Surrogate-model predictions

estimated r2SCAN+rVV10 gives YZn(100) deposited on dicobalt boride (211) a work of separation per unit area of 3.99 J/m^2.

estimated r2SCAN+rVV10 predicts that the thallium(0001)/ruthenium diboride (210) interface (remark: this method has passed no lab check, and failed one on pairs that react) has an interface separation energy of 1.56 J/m^2.

estimated r2SCAN+rVV10 predicts that magnesium(101̄0) deposited on ThGe(100) has a work of separation per unit area of 1.44 J/m^2.

estimated r2SCAN+rVV10 predicts that Pm-3m NdHg(110) on R-3c LaCuO3(10-14) has a work of separation per unit area of 4.56 J/m^2.